| compound | space group | system | theory | remark | result |
|---|---|---|---|---|---|
| bilayer HfNI | - | - | ML-r2SCAN+rVV10 | this method failed a lab check | work of adhesion (W$_{ad}$) 0.277 J m-2 |
| SiC:H glass (25 at.% Si, 53 at.% C and 22 at.% H, density 2.364 g/cm³) | - | - | ML-r2SCAN+rVV10 | a learned potential made the glass | energy of formation from the elements 0.27 eV/atom |
| MgTeSe glass (atomic ratio Mg:Te:Se = 16:23:61) | - | - | ML-r2SCAN+rVV10 | a learned potential made the glass | mass per unit volume 4.62 g/cm³ |
| CuNa$_5$O$_2$Se | P4/mmm | - | ML-r²SCAN | - | static dielectric constant κ 7.8 |
| Hf$_3$Lu$_2$ | P2/m | - | ML-r²SCAN | - | estimated band gap E$_g$ 0.00 eV |
| K6Mo2WO12 | C2/c | - | ML-HSE06 | - | electronic contribution to the dielectric constant 2.59 |
| Pd(111) deposited on MgB$_2$(10$\bar{1}$1) | - | - | ML-r2SCAN+rVV10 | this method failed a lab check | separation work 3.81 J m-2 |
| TaV$_4$W$_3$ | Pmmm | single W ↔ Ta site swap, charge: 0 | ML-r²SCAN | - | site-exchange energy for two neighboring atoms -0.20 eV |
| monolayer MoSe$_2$ supported on Mg(10$\bar{1}$0) | - | - | ML-r2SCAN+rVV10 | - | rigid work of separation 0.55 J m-2 |
| Al$_x$Ga$_{1-x}$N (x = 0.25)/In$_x$Al$_{1-x}$N (x = 0.125) heterojunction, strained to AlN (0001) | - | - | ML-HSE06 + SOC | this method failed a lab check | conduction band discontinuity ΔE$_c$ (positive if higher in the second layer) 0.26 eV |
| Bi$_3$Pb | R$\bar{3}$m | - | ML-r²SCAN | - | estimated band gap E$_g$ 0.00 eV |
| glassy CoTaGaB (atomic ratio Co:Ta:Ga:B = 58:20:12:10) | - | - | ML-r²SCAN | a learned potential made the glass | energy of formation from the elements -0.04 eV/atom |
| P4$_1$2$_1$2 SiO$_2$(100) with a Pm$\bar{3}$m YB$_6$(111) overlayer, fit 3 | - | - | ML-r2SCAN+rVV10 | this method failed a lab check | ideal work of separation (W$_{sep}$) 2.21 J m-2 |
| Ru(0001) on LiGaO2(010) (β-NaFeO2 structure) | - | - | ML-r2SCAN+rVV10 | this method failed a lab check | separation work 1.71 J m-2 |
| amorphous Si88Sc7Sr5 oxynitride with 7% N | - | - | ML-r²SCAN | a learned potential made the glass | form. energy -2.82 eV/atom |
| amorphous SiO2/HfO2 with an oxide layer of Sr | - | - | ML-r²SCAN | a learned potential made the glass; this method failed a lab check; the HfO2 is largely crystalline | shift in threshold voltage -1.148 V |